Machine-learning estimates, not calculations

wurtzite AlN (space group P63mc), Ca_Al-Sn_Al pair by estimated HSE06 (remark: shallow levels aren't counted) => energy of the +2/+1 transition above the valence band top 0.11 eV
4H-SiC (space group P63mc), nitrogen substituting for carbon paired with a lithium interstitial by estimated HSE06 => reaction energy gain for N_C(+1) + Li_i(-1) → N_C–Li_i(0) 1.18 eV
diamond cubic Si, Au on the Si site paired with a Zn_Si substitution by ML-HSE06 => neutral binding energy 1.68 eV
monoclinic ZrO2, Al on the Zr site paired with a Zr vacancy with charge -5 by estimated r2SCAN => migration barrier 2.25 eV
wurtzite ZnO (space group P63mc), interstitial H next to interstitial Ni by ML-predicted HSE06 => binding energy of the pair in charge state +2 -0.42 eV
rutile SnO2 (space group P42/mnm), C_O-Cr_i pair by estimated HSE06 => binding energy evaluated at the valence band's top -4.33 eV
α-Al2O3, carbon replacing an oxygen atom next to a vacant aluminum site by ML-HSE06 (remark: shallow levels aren't counted) => position of the +3/+1 level above the VBM 2.32 eV
monoclinic HfO2, La_Hf-Cr_i pair by ML-predicted HSE06 (remark: shallow levels aren't counted) => +2/+1 level relative to the VBM 2.35 eV
HfSiO4, interstitial Te atom carrying total charge +2, zircon-type by estimated HSE06 => migration barrier 0.71 eV
A-type La2O3, Fe occupying one La site in the first coordination shell of the Nb-on-La substitution by ML-estimated HSE06 => binding energy of the neutral pair 1.62 eV
wurtzite GaN (space group P63mc), Cu interstitial and W substituting for Ga on neighbouring sites by ML-HSE06 (remark: shallow levels aren't counted) => E(+2/+1) − E_VBM 2.22 eV
Hf0.5Zr0.5O2 in hafnia's polar orthorhombic form, with Hf and Zr in alternate (001) planes, Ta_Hf substitutional defect with the Sr_Zr substitutional defect as its nearest neighbour by surrogate HSE06 (remark: shallow levels aren't counted) => transition level above valence band (-1/-2) 4.95 eV
InGaZnO4 (space group P2/m), single Nb atom replacing Zn and one Br atom in place of a host O atom on neighbouring sites, an ordered alloy by surrogate HSE06 => binding energy (attraction positive) for Br_O(+1) + Nb_Zn(+2) → Br_O–Nb_Zn(+3) -0.66 eV
β-Ga2O3, substitutional C on the Ga site next to Se occupying one O site by ML-HSE06 (remark: shallow levels aren't counted) => +5/+3 thermodynamic level (from VBM) 0.72 eV
bulk 2H-MoS2, As_S-K_Mo complex by estimated HSE06 => neutral binding energy 1.03 eV
zinc-blende GaSb, complex of a Sc atom occupying a Ga site and interstitial K by surrogate HSE06 => binding energy with the Fermi level at the valence band's top 0.13 eV
BeO (space group P63mc), vacancy-assisted Cl on O sites (with V_O), q = +1, wurtzite by ML-estimated HSE06 => diffusion barrier 5.75 eV
germanium, complex of Al in place of one Ge atom and Te replacing a Ge atom by estimated HSE06 => binding energy (attraction positive) for Al_Ge(-1) + Te_Ge(+2) → Al_Ge–Te_Ge(+1) 0.84 eV
Co (space group P63/mmc), Se migration by the vacancy mechanism, hcp, on Co's site, paired with a vacancy of Co by ML-r2SCAN => rate-limiting migration barrier 0.85 eV
2H-WSe2, Ba on W's site next to Sb on W's site by ML-HSE06 (remark: shallow levels aren't counted) => transition level above valence band (-1/-2) 1.01 eV
beta-Si3N4 (space group P63/m), Mg on Si's site next to interstitial K by ML-HSE06 => binding energy evaluated at mid-gap 1.59 eV